# Predictions of a model fitted to DFT

With ML-DFT-PBEsol, we obtain for Cd3Cu3As2Se8 (P-43m) an intrinsic resistivity at 300 K of 101 μΩ-cm. Calculations on SrSn (Cmcm) with ML-PBEsol+SOC yield an intrinsic resistivity at 300 K of 46.3 μΩ-cm.